Properties predicted by machine learning for materials that may not exist

Formula; Symmetry; Case; Functional; Remark; Result
Mg5Ag15Bi4Rh16; P4/mmm, No. 123; -; ML-DFT (r2SCAN); -; ħω_p 3.59 eV
PbSnO3/NaTaO3, strained to LaLuO3 (001); -; -; an ML model of a dielectric-dependent hybrid + SOC; this method failed a lab check; barrier height for holes going from PbSnO3 to NaTaO3 0.37 eV
ZrTe2S6; C2/m, No. 12; -; ML-r2SCAN+rVV10; -; electron effective mass m* 0.46 m_e
1L ZrSe2 on a Ti(0001) electrode; -; -; ML-r2SCAN+rVV10 with HSE06 band edges; this method failed a lab check; Schottky barrier to the conduction band 0.43 eV
AlV3O9; P-6c2; (11-22) surface, from the bulk band edges; ML-DFT (r2SCAN); -; valence band maximum below the vacuum level 9.00 eV
Ta0.67Al0.33O2.17 glass; -; -; ML-r2SCAN with HSE06's shift; "a learned potential made the glass; this method failed a lab check"; estimated E_Tauc 4.81 eV
Rb3ReO5; P21/c, No. 14; -; ML-DFT-PBEsol; -; ε(0) 8.6
Nb5AlSb2(101) slab; I4/mcm, No. 140; -; ML-r2SCAN+rVV10; -; E_surf 2.07 J/m^2
monolayer PdS2 on Ti3C2Cl2; -; -; ML-r2SCAN+rVV10; -; work per unit area to rigidly separate the interface 0.25 J/m^2
tetragonal AgAlSe2(110) on an orthorhombic ZrGeTe4(010) substrate; -; -; ML-r2SCAN+rVV10 with HSE06 band edges; -; barrier height for holes going from AgAlSe2 to ZrGeTe4 -1.09 eV
Sr6Pd2O; P21/c, No. 14; -; ML-hybrid DFT (HSE06); -; estimated energy band gap 0.00 eV
BiScO3/LaSc0.75Ga0.25O3, strained to Ba0.5Pb0.5TiO3 (001); -; -; an ML model of a dielectric-dependent hybrid + SOC; this method failed a lab check; barrier height for electrons going from BiScO3 to LaGa0.25Sc0.75O3 1.97 eV
Al4Ga4O11; P1; -; ML-DFT (r2SCAN); -; electronic dielectric permittivity ε_el (r2SCAN meta-GGA) 3.72
Sc0.45Ca0.27Si0.19Al0.09O1.46 glass; -; -; ML-r2SCAN with HSE06's shift; "a learned potential made the glass; this method failed a lab check"; estimated E_Tauc 5.71 eV
Te0.6Se0.32Si0.08 glass; -; -; ML-hybrid DFT (HSE06); a learned potential made the glass; estimated bandgap without tail states 1.42 eV
Tl2VO4; P21/m; -; ML-PBEsol+U; -; high-frequency dielectric constant 5.13
a-SiO2/a-HfO2 heterostructure with a ternary oxide interlayer of 75 cation% P and 25 cation% Mo; -; -; ML-DFT (r2SCAN); "a learned potential made the glass; this method failed a lab check; the HfO2 is largely crystalline"; V_th shift -0.457 V
O0.62S0.22Sb0.1Ge0.06 glass; -; -; an ML model of a learned potential; -; specific mass 3.56 g/cc
Pt2AuZn; I4/mmm, No. 139; -; ML-DFT (r2SCAN); -; incompressibility 203 GPa
MoB2O6; C2, No. 5; Mo diffusion via vacancies, ion charge: 2, path: the easiest; ML-r2SCAN on a learned potential's paths; -; migration energy 2.41 eV
ordered Ba0.5Sr1.5FeSnO6; Cmmm, No. 65; -; ML-r2SCAN+U; -; estimated energy band gap 0.00 eV
Ca12H15C2N; P-1, No. 2; -; ML-r2SCAN+rVV10; -; E_f -0.59 eV per atom
Li3ScOs2O9; P-62m, No. 189; -; ML-DFT (r2SCAN); -; ħω_p 1.48 eV
Mo2S3 deposited on AlGaAs2(110); -; -; ML-DFT (r2SCAN); -; interfacial energy 0.55 J/m^2